Estimated by a model fitted to DFT

Calculations on zircon-type ZrSiO4 (100) with a tetragonal Nb3B2 (100) overlayer with ML-estimated r2SCAN+rVV10 (remark: this method failed a lab check: work of separation) yield an ideal work of separation of 2.15 J/m2.

Calculations on monoclinic Nb2Se (001) with an orthorhombic FeB (210) overlayer with ML-estimated r2SCAN+rVV10 yield an ideal work of separation of 1.77 J/m2.

With ML-estimated r2SCAN+rVV10, we obtain for cubic LaNi2 (111) with a cubic TiW (100) [bcc (100)] overlayer an ideal work of separation of 2.97 J/m2.

Calculations on hexagonal SrPd5 (0001) with a hexagonal Pd2Si (0001) overlayer with ML-estimated r2SCAN+rVV10 yield an ideal work of separation of 3.83 J/m2.

With ML-estimated r2SCAN+rVV10, we obtain for tetragonal Cu2ZnSnSe4 (100) with a tetragonal Rb2HgO2 (001) overlayer an ideal work of separation of 0.28 J/m2.

With ML-estimated r2SCAN+rVV10, we obtain for CaCu5-type YCo5 (0001) with a fcc Pd (111) overlayer an ideal work of separation of 4.51 J/m2.

Calculations on hexagonal MoTe2 (0001) with a tetragonal FePt (101) overlayer with ML-estimated r2SCAN+rVV10 (remark: this method failed a lab check: work of separation) yield an ideal work of separation of 1.1 J/m2.

Calculations on D0a TaNi3 (001) with an orthorhombic ZrGe2 (010) overlayer with ML-estimated r2SCAN+rVV10 yield an ideal work of separation of 3.72 J/m2.

With ML-estimated r2SCAN+rVV10, we obtain for tetragonal Hf3Ge2 (100) with a cubic Ir (111) overlayer an ideal work of separation of 4.77 J/m2.

With ML-estimated r2SCAN+rVV10, we obtain for hexagonal MoC (11-20) with a trigonal Sc2C (0001) overlayer an ideal work of separation of 3.37 J/m2.

Calculations on P63/mmc MoSe2(0001) on Fm-3m PbS(111) with ML-estimated r2SCAN+rVV10 yield an ideal work of separation of 0.28 J/m2.

With ML-estimated r2SCAN+rVV10, we obtain for cubic LaMg (100) with an orthorhombic CaAg (001) overlayer an ideal work of separation of 1.32 J/m2.

With ML-estimated r2SCAN+rVV10, we obtain for P63mc PbI2(0001) on R-3m YOF(0001) an ideal work of separation of 0.21 J/m2.

With ML-estimated r2SCAN+rVV10, we obtain for rhombohedral Al2O3 (0001) with a hexagonal MnBi (10-10) overlayer (remark: this method failed a lab check: work of separation) an ideal work of separation of 0.49 J/m2.

With ML-estimated r2SCAN+rVV10, we obtain for trigonal SrMg2Sb2 (10-11) with a cubic ScPt (110) overlayer (remark: this method failed a lab check: work of separation) an ideal work of separation of 1.35 J/m2.

With ML-estimated r2SCAN+rVV10, we obtain for cubic LaRh2 (100) with a hexagonal Ru7B3 (0001) overlayer an ideal work of separation of 3.69 J/m2.